Learned estimates of DFT results.

## Cu2CdSiTe4 (001) (I-42m) contacted by nickel ditelluride (0001) (P-3m1)
ML-r2SCAN+rVV10 with HSE06 band edges results
remark: this method failed a lab check
electron barrier: 0.78 eV

## tellurium (10-10) (P3121) contacted by SrHg (100) (Pm-3m)
ML-r2SCAN+rVV10 with HSE06 band edges results
remark: this method failed a lab check
electron barrier: 0.23 eV

## P42/mnm RuO2(100) on R-3 ZnPtF6(12-32), fit 2
ML-r2SCAN+rVV10 with HSE06 band edges results
remark: this method failed a lab check
electron barrier: 1.36 eV

## Ba2PdF6 (100) (Cmce) contacted by Y3Ge5 (010) (Fdd2)
ML-r2SCAN+rVV10 with HSE06 band edges results
remark: this method failed a lab check
electron barrier: 0.99 eV

## aluminum arsenide (111)A (F-43m) contacted by MnGa (110) (P4/mmm)
ML-r2SCAN+rVV10 with HSE06 band edges results
remark: this method failed a lab check
electron barrier: 0.96 eV

## RuAl2 (001) (Fddd) contacted by PtCoO2 (11-20) (R-3m)
ML-r2SCAN+rVV10 with HSE06 band edges results
remark: this method failed a lab check
electron barrier: 0.82 eV

## Pm-3m YZn(111) on P63mc MgTe(11-20)
ML-r2SCAN+rVV10 with HSE06 band edges results
remark: this method failed a lab check
electron barrier: 0.97 eV

## aluminum titanate (010) (Cmcm) contacted by carbon (0001) (P63/mmc)
ML-r2SCAN+rVV10 with HSE06 band edges results
remark: this method failed a lab check
electron barrier: 0.52 eV

## SrGa4O7 (110) (C2/c) contacted by TiRu (100) (Pm-3m)
ML-r2SCAN+rVV10 with HSE06 band edges results
remark: this method failed a lab check
electron barrier: 0.23 eV

## magnesium oxide (100) (Fm-3m) contacted by magnesium diboride (0001) (P6/mmm), fit 2
ML-r2SCAN+rVV10 with HSE06 band edges results
remark: this method failed a lab check
electron barrier: 3.82 eV

## aluminum tetraoxycarbide (110) (Cmc21) contacted by iridium oxide (100) (P42/mnm)
ML-r2SCAN+rVV10 with HSE06 band edges results
remark: this method failed a lab check
electron barrier: 3.50 eV

## indium nitride (11-20) (P63mc) contacted by tantalum nitride (11-20) (P-6m2)
ML-r2SCAN+rVV10 with HSE06 band edges results
remark: this method failed a lab check
electron barrier: -0.87 eV

## Ag2ZnSiO4 (010) (Pc) contacted by ruthenium diboride (001) (Pmmn)
ML-r2SCAN+rVV10 with HSE06 band edges results
remark: this method failed a lab check
electron barrier: 0.31 eV

## cadmium germanium arsenide (101) (I-42d) contacted by FeNi3 (100) (Pm-3m)
ML-r2SCAN+rVV10 with HSE06 band edges results
remark: this method failed a lab check
electron barrier: 0.26 eV

## silicon (110) (Fd-3m) contacted by NdMg2 (100) (Fd-3m)
ML-r2SCAN+rVV10 with HSE06 band edges results
remark: this method failed a lab check; 4f levels left out
electron barrier: 0.50 eV

## actinium bromide (10-10) (P63/m) contacted by gold (111) (Fm-3m)
ML-r2SCAN+rVV10 with HSE06 band edges results
remark: this method failed a lab check
electron barrier: 2.14 eV